Within ML-r2SCAN+U, monoclinic La2TaMoO6 [P21/m] is found to have a m_e* of 2.3 m₀.
Within ML-r2SCAN+rVV10, triclinic RuC4O4F6 [P-1] is found to have a m_e* of 12 m₀.
Within ML-r2SCAN+rVV10, CaBi2O(BO3)2 [Pnma] is found to have a m_e* of 0.9 m₀.
monoclinic Sr23PtNb4O32 [Cm] was studied in ML-r²SCAN, where its m_e* equals 6 m₀.
rhombohedral H30C20S10O9 [R-3] was studied in ML-r²SCAN, where its m_e* equals 11 m₀.
orthorhombic Pb7CdZr4Ti4O24 [Fmm2] was studied in ML-r2SCAN, without spin-orbit coupling, over all directions, where its m_e* equals 2.0 m₀.
Within ML-r²SCAN, Ba3GeS5 [P-43m] is found to have a m_e* of 0.7 m₀.
Within ML-HSE06 with spin-orbit coupling where it matters, over all directions, monoclinic VPO4·2H2O [P21/c] is found to have a m_e* of 7 m₀.
Within ML-r²SCAN, rhombohedral CaBePF [R-3m] is found to have a m_e* of 0.5 m₀.
orthorhombic BeCdTe2 [Pmn21] was studied in ML-r2SCAN+rVV10, where its m_e* equals 0.4 m₀.
SrPr4ON4 [I4/m] was studied in ML-r²SCAN, where its m_e* equals 0.3 m₀.
Within ML-r²SCAN, tetragonal MgHfCrO6 [P42nm] is found to have a m_e* of 3 m₀.